Zn3BeTb8O16 (I-42d) was studied in ML-r2SCAN, where its energy of formation equals -3.3 eV/atom. Within ML-r2SCAN+rVV10, monolayer molybdenum diselenide supported on copper(100) is found to have a unrelaxed work of separation of 1.0 J/m². Within ML-r2SCAN with HSE06 band edges, the Au$_5$Sn/In$_2$AsP(001) interface (remark: this method failed a lab check) is found to have an electron barrier of 0.1 eV. Within ML-r2SCAN+rVV10, the (112) face of Y$_3$Na$_3$TeP$_2$Se$_3$ (P$\bar{4}$m2, no. 115) is found to have a work function of 3.7 eV. Within ML-r2SCAN+rVV10 with HSE06 band edges, an orthorhombic platinum monogermanide (001) contact to cubic barium magnesium tungstate (100) (remark: this method failed a lab check) is found to have an electron barrier of 0.8 eV. $\mathrm{V_{Ag}}$ migration in Cr$_2$ScAgO$_8$ (I$\bar{4}$m2, no. 119) (ion charge: 1, path: the easiest) was studied in ML-HSE06 on a learned potential's paths, where its migration barrier equals 1.5 eV. Ta$_2$Zr$_2$C$_3$ (C2/m, no. 12) was studied in ML-r2SCAN, where its plasma frequency equals 3.8 eV. a 4H-SiC channel with an a-Y$_{0.6}$Si$_{0.4}$O$_{1.24}$N$_{0.31}$ dielectric was studied in ML-r2SCAN with hybrid band edges (remark: a learned potential made the glass; this method failed a lab check), where its electron barrier equals 1.0 eV. Within ML-r2SCAN+rVV10, the aluminum(111)/Ti-terminated calcium titanate (010) interface (remark: this method failed a lab check) is found to have a work of separation of 1.3 J/m². Within ML-r2SCAN and r2SCAN+rVV10, ordered W$_{0.75}$Mo$_{0.25}$SeS (P$\bar{6}$m2, no. 187) is found to have an electronic permittivity of 12. The (100) face of Y$_2$OTe$_2$ (C2/m, no. 12) was studied in ML-r2SCAN+rVV10, where its ionization energy equals 5.2 eV. Within ML-r2SCAN, the (100) face of gallium(III) arsenate (P$\bar{4}$2$_1$m, no. 113) is found to have an ionization energy of 8.4 eV. Within ML-r2SCAN, the (104) surface of Te2SbO (P4/nmm) is found to have a work function of 4.6 eV. The (001) face of Na$_3$Te$_4$ (C2/m, no. 12) was studied in ML-r2SCAN, where its work function equals 4.3 eV. amorphous Ge17Mg15Te68 was studied in ML-HSE06 (remark: a learned potential made the glass), where its predicted gap without tail states equals 1.5 eV. Within ML-r2SCAN with HSE06 band edges, Pt on H-terminated diamond(001) (remark: this method failed a lab check) is found to have an electron barrier of 4.9 eV. The (101) face of BiIn$_7$La$_7$Sb (C2/c, no. 15) was studied in ML-r2SCAN, where its adsorption energy of NH3 by r2SCAN equals -1.0 eV. Within ML-r2SCAN, Ti$_5$Tl$_{12}$O$_{16}$ (I23, no. 197) is found to have a shear modulus of 12 GPa. amorphous Si$_{0.52}$B$_{0.43}$Zr$_{0.05}$O$_{1.78}$ was studied in ML-r2SCAN+rVV10 (remark: a learned potential made the glass), where its density equals 2.2 g/cm³. Within ML-r2SCAN, Na2PbNiO4 (P2/m) is found to have a static permittivity of 12. Within ML-HSE06 + spin-orbit coupling, Al0.75Ga0.25N/ZnO on GaN(0001) (remark: this method failed a lab check) is found to have an electron barrier from the first layer into the second of -1.3 eV. Within ML-r2SCAN+rVV10, AgZn2InTe4 (I-4) (temperature: 300) is found to have a mean lattice thermal conductivity with one isotope of each element at 300 K by the Boltzmann equation in r2SCAN of 4 W/(m K). Within ML-r2SCAN, Mo$_3$Ca deposited on a-ZrO$_2$, interfacial oxygen 4.5 nm⁻² (remark: a learned potential made the glass) is found to have a unrelaxed work of separation of 3.2 J/m². amorphous In$_{0.38}$Mg$_{0.24}$Sn$_{0.23}$Zn$_{0.15}$O$_{1.42}$ was studied in ML-r2SCAN+rVV10 (remark: a learned potential made the glass), where its formation energy equals -2.0 eV/atom.